Machine-learning estimates, not calculations

crystal  space group  system  theory  remark  result
monoclinic Ga2O3  -  single Nb atom replacing Ga next to the V_O defect  ML-HSE06  shallow levels aren't counted  transition level above valence band (+2/+1) 2.63 eV
ferroelectric orthorhombic HfO2  -  W_Hf-O_i pair  surrogate HSE06  shallow levels aren't counted  -2/-3 level, VBM-referenced 4.98 eV
silicon  -  Se-on-Si substitution with Ga occupying one Si site as its nearest neighbour  ML-estimated HSE06  shallow levels aren't counted  transition level above valence band (+1/0) 0.97 eV
β-Si3N4  -  extra, interstitial N atom beside Fe replacing a Si atom  surrogate HSE06  shallow levels aren't counted  -2/-3 thermodynamic level (from VBM) 4.45 eV
hexagonal La2O3  -  Si-on-La substitution adjacent to a single Si atom replacing La  ML-HSE06  shallow levels aren't counted  thermodynamic +2/0 level above the valence band 4.44 eV
α-Al2O3  R-3c  complex of the Ta-on-Al substitution and the Be_Al substitutional defect at nearest-neighbour separation  surrogate HSE06  shallow levels aren't counted  thermodynamic +1/0 level above the valence band 5.22 eV
wurtzite AlN  P63mc  interstitial Fe next to interstitial Ni  surrogate HSE06  shallow levels aren't counted  +4/+3 level, VBM-referenced 0.42 eV
wurtzite GaN  P63mc  Hf_Ga-Mn_i pair  ML-predicted HSE06  shallow levels aren't counted  transition level for +3/+2 relative to the VBM 1.03 eV
monoclinic ZrO2  -  Cl_i-Cu_i pair  surrogate HSE06  shallow levels aren't counted  energy of the 0/-2 transition above the valence band top 4.79 eV
h-BN  P63/mmc  Si-on-B substitution next to the C-on-B substitution  estimated HSE06  shallow levels aren't counted  +2/+1 level, VBM-referenced 2.24 eV
diamond  -  S at a site normally held by C and one Fe atom in place of a host C atom side by side  ML-HSE06  shallow levels aren't counted  (+2/+1) level measured from the valence band maximum 0.9 eV
zinc-blende SiGe  F-43m  antimony replacing a germanium atom next to a copper atom at an interstitial site, an ordered alloy  ML-estimated HSE06  shallow levels aren't counted  +2/0 level relative to the VBM 0.6 eV